Properties predicted by machine learning for materials that may not exist (not simulated directly):

We ran ML-r2SCAN on Hf4Cr2Fe2CoNi19 (Amm2) and found that its second-order elastic constant C66 is 105.0 GPa. We ran ML-r2SCAN on Ba3LaS4 (I4/mmm) and found that its second-order elastic constant C66 is 30.9 GPa. When SrSeF4 (I4/mcm) is calculated with ML-r2SCAN+U, the second-order elastic constant C66 is 23.7 GPa. We ran ML-r2SCAN+rVV10 on Ge16H20Al3P14O12 (P-1) and found that its second-order elastic constant C66 is 16.2 GPa. We ran ML-r2SCAN+U on K2FeAlO4 (I-4) and found that its second-order elastic constant C66 is 33.8 GPa. We ran ML-r2SCAN on Dy2Th2GeRh6Au2 (P4mm) and found that its second-order elastic constant C66 is 53.5 GPa. When ScRuRh6 (P4/mmm) is calculated with ML-r2SCAN, the second-order elastic constant C66 is 139.9 GPa. We ran ML-r2SCAN on LaOsInS3 (Pnma) and found that its second-order elastic constant C66 is 35.1 GPa. We ran ML-r2SCAN and HSE06 on Cs2MnSiO4 (Cmc21) and found that its second-order elastic constant C66 is 10.5 GPa. When Ba2As2Se5 (Cc) is calculated with ML-r2SCAN+rVV10, the second-order elastic constant C66 is 13.7 GPa. We ran ML-r2SCAN on YIrAl (Pnma) and found that its second-order elastic constant C66 is 40.6 GPa. We ran ML-r2SCAN on Cr2RhPt2 (I4/mmm) and found that its second-order elastic constant C66 is 93.3 GPa.